Estimates for ideal, clean interfaces

compound; theory; remark; result
hexagonal LaZn5(11-21)/hexagonal SrPd5(10-10) interface; ML-predicted r2SCAN+rVV10; -; work per unit area to separate the interface into two free surfaces 3.75 J m⁻²
R-3m RbTmO2(0001) on Pnna BiTaO4(010); ML-predicted r2SCAN+rVV10; -; work per unit area to separate the interface into two free surfaces 0.73 J m⁻²
Ir(111)/rutile-type GeO2(100) interface; ML-predicted r2SCAN+rVV10; this method failed a lab check: a work of adhesion's change between two substrates; reversible work per unit area to separate the interface into two free surfaces 1.01 J m⁻²
monoclinic Pt6Si5(001)/hexagonal Cd(10-10) interface; ML-predicted r2SCAN+rVV10; -; work per unit area to separate the interface into two free surfaces 2.21 J m⁻²
orthorhombic ZrSi(001)/rhombohedral CaMgC2O6(10-14) interface; ML-predicted r2SCAN+rVV10; this method failed a lab check: work of separation; work per unit area to separate the interface into two free surfaces 1.01 J m⁻²
Al(001)/TiB(210) interface; ML-predicted r2SCAN+rVV10; this method has passed no lab check, and failed one on pairs that react; reversible work per unit area to separate the interface into two free surfaces 3.26 J m⁻²
Pm-3m HfRu(110) on P63/mmc MnAs(10-11); ML-predicted r2SCAN+rVV10; -; work per unit area to separate the interface into two free surfaces 3.05 J m⁻²
tetragonal TiAl(101)/fluorite-type NiSi2(111) interface; ML-predicted r2SCAN+rVV10; -; work per unit area to separate the interface into two free surfaces 2.88 J m⁻²
Pm-3m AuZn(110) on Pm-3m SrHg(110); ML-predicted r2SCAN+rVV10; -; work per unit area to separate the interface into two free surfaces 1.92 J m⁻²
tetragonal CuAl2(101)/cubic LuPd(100) interface; ML-predicted r2SCAN+rVV10; -; work per unit area to separate the interface into two free surfaces 3.1 J m⁻²
CsCl-type YbIn(110)/Td-WTe2(001) interface; ML-predicted r2SCAN+rVV10; -; work per unit area to separate the interface into two free surfaces 1.05 J m⁻²
P21/c ZrO2(11-1) on Fm-3m RbBr(100); ML-predicted r2SCAN+rVV10; -; work per unit area to separate the interface into two free surfaces 0.43 J m⁻²